ML-r2SCAN predicts that Mg2VN3 [Cmc21] has an average electron effective mass of 1.43 mₑ. ML-r2SCAN gives the neutral tin vacancy in YMn6Sn6 (Y166) [P6/mmm, No. 191] (under tin-rich conditions) an E_form of 1.48 eV. ML-r²SCAN+rVV10 predicts that Pb(CO3)2 [Pa-3, No. 205] has a bulk modulus B of 50.4 GPa. an ML model of a dielectric-dependent hybrid with spin–orbit coupling gives β-In0.25Ga1.75O3/β-In0.5Ga1.5O3 on β-Al0.75Ga1.25O3(−201) (remark: this method failed a lab check) a barrier height for holes going from the first layer to the second layer of -0.19 eV. ML-r2SCAN gives the interface between crystalline MoRe and amorphous Al2O3 (remark: a learned potential made the glass; this method failed a lab check) a WF_eff of 4.44 eV. ML-r²SCAN+rVV10 with HSE06 band edges gives CsO(011) (Immm) contacted by PtSb(10-10) (P63/mmc) (remark: this method failed a lab check) an n-SBH of 2.47 eV. ML-r²SCAN+rVV10 gives the (201) face of La3GdAgSnPt8 [Cmmm, No. 65] a work function φ of 3.76 eV. ML-r2SCAN predicts that Mg3Pt3Sn [P63/m, No. 176] has a predicted band gap Eg of 0.00 eV. ML-r²SCAN+rVV10 gives HfSe3(001) (P21/m) covered by In(101) (I4/mmm) (remark: this method failed a lab check) a work of separation W_sep of 0.57 J/m^2. ML-HSE06 predicts that the (111) surface of Mg2ZrO4 [Pbam] (from the bulk band edges) has an IP of 6.90 eV. ML-r2SCAN gives amorphous Fe41B23Co28Si8 (remark: a learned potential made the glass) a formation energy relative to the pure elements of -0.05 eV/atom. ML-r2SCAN predicts that the (31-2) face of NdFeGa [C2/m, No. 12] has a work function φ of 3.45 eV. ML-r2SCAN predicts that the (11-2) face of CaSeS [P21/c, No. 14] has a specific surface energy of 0.42 J/m^2. ML-r²SCAN+rVV10 with HSE06 band edges predicts that RbTmO2(10-14) (R-3m) on BeSe(110) (F-43m) (remark: 4f levels left out) has a barrier height for holes going from the film to the substrate of -0.49 eV. ML-r2SCAN predicts that Dy3SiN4F [I4/mcm, No. 140] has a high-frequency dielectric constant ε∞ (r2SCAN) of 6.07. ML-r²SCANh predicts that Mg4Al6Si3WO22 [P212121, No. 19] (remark: without LO-TO splitting) has a highest optical phonon frequency at Γ of 1081 1/cm.